# Approximate values from a learned model for possibly hypothetical materials

La2AlFeO6 (lanthanum aluminum iron oxide) (Fm-3m) by ML-r²SCAN, quasi-harmonic to first order -> αV/3 at 300 K (r2SCAN) 9.5 ppm/K
Ni-Fe compound NiFe (P4/mmm) by ML-r²SCAN -> direction-averaged coefficient of linear thermal expansion (CLTE) at 300 K 12.1 ppm/K
Ca-Zn-In compound Ca4Zn3In (I4/mmm) by ML-r²SCAN -> direction-averaged coefficient of linear thermal expansion (CLTE) at 300 K 19.9 ppm/K
ZnCd7NHTe8 (P1) by ML-r²SCAN, quasi-harmonic to first order -> αV/3 at 300 K (r2SCAN) 7.3 ppm/K
Ca7Ta6V3Rh14O39 (P-1) by ML-r²SCAN, quasi-harmonic to first order -> αV/3 at 300 K (r2SCAN) 5.7 ppm/K
ordered In0.0625Ga1.9375O3 (P4/mmm) by ML-r²SCAN, quasi-harmonic to first order -> αV/3 at 300 K (r2SCAN) 6.6 ppm/K
Ti3B3N (Cmcm) by ML-r²SCAN -> direction-averaged coefficient of linear thermal expansion (CLTE) at 300 K 6.2 ppm/K
Ni3As (nickel arsenide) (I-4) by ML-r²SCAN, quasi-harmonic to first order -> αV/3 at 300 K (r2SCAN) 13.1 ppm/K
FeBe3Te4 (iron beryllium telluride) (P-43m) by ML-r²SCAN -> direction-averaged coefficient of linear thermal expansion (CLTE) at 300 K 8.2 ppm/K
Fe3Pd10Ru3 (I41/a) by ML-r²SCAN -> direction-averaged coefficient of linear thermal expansion (CLTE) at 300 K 11.6 ppm/K
Ba3Mg4Ge4 (barium magnesium germanide) (Immm) by ML-r²SCAN, quasi-harmonic to first order -> αV/3 at 300 K (r2SCAN) 16.8 ppm/K
lanthanum gallium garnet (La3Ga5O12) (Ia-3d) by ML-r²SCAN -> direction-averaged coefficient of linear thermal expansion (CLTE) at 300 K 7.4 ppm/K